## thallium/boron phosphide (001) contact
ML-r2SCAN results
specific interfacial energy: 1.13 J/m^2

## LaNb<sub>8</sub>(210) surface (I4/mmm)
ML-r2SCAN results
work function Φ: 3.43 eV

## Na<sub>2</sub>O<sub>2</sub> (P-62m)
ML-HSE06 results
high-frequency dielectric constant: 2.31

## La<sub>0.5</sub>Bi<sub>0.5</sub>AlO<sub>3</sub>/sodium antimonate heterojunction, pseudomorphic on La<sub>0.5</sub>Bi<sub>0.5</sub>AlO<sub>3</sub>(001)
an ML model of a dielectric-dependent hybrid+SOC results
remark: this method failed a lab check
valence band offset of La<sub>0.5</sub>Bi<sub>0.5</sub>AlO<sub>3</sub> with respect to NaSbO<sub>3</sub>: 1.23 eV

## Zn2PN3 (Cc), (33-1) surface, from the bulk band edges
ML-r2SCAN results
VBM depth below vacuum: 6.06 eV

## nickel ditelluride/single-layer h-BN
ML-r²SCAN+rVV10 with HSE06 band edges results
remark: this method failed a lab check
n-type Schottky barrier: 3.41 eV

## Zr<sub>12</sub>Ca<sub>7</sub>BaO<sub>32</sub>(112) surface (Cm)
ML-r2SCAN results
surface formation energy: 1.02 J/m^2

## Al<sub>2</sub>K<sub>3</sub>As<sub>3</sub> (P2<sub>1</sub>/m), Ge-on-As substitution (GeAs)
ML-r²SCAN+rVV10 with HSE06 band edges results
remark: further charges may be stable
transition level ε(0/-) measured from the VBM: 0.60 eV

## Hf<sub>3</sub>Ru on amorphous zirconia
ML-r2SCAN results
remark: a learned potential made the glass
unrelaxed work of adhesion: 4.09 J/m^2

## amorphous Ba<sub>2</sub>Nd<sub>2</sub>O<sub>5</sub>/gallium nitride heterojunction
ML-r²SCAN with hybrid band edges results
remark: a learned potential made the glass; this method failed a lab check; 4f levels left out
conduction band offset of Ba<sub>2</sub>Nd<sub>2</sub>O<sub>5</sub> with respect to GaN: 1.12 eV

## amorphous Ge<sub>0.23</sub>As<sub>0.13</sub>Se<sub>0.64</sub>
ML-r2SCAN results
remark: a learned potential made the glass
static k value: 8.8

## Zn<sub>2</sub>Mg<sub>4</sub>Ba(001) surface (P4<sub>2</sub>/mnm)
ML-r2SCAN results
work function Φ: 2.81 eV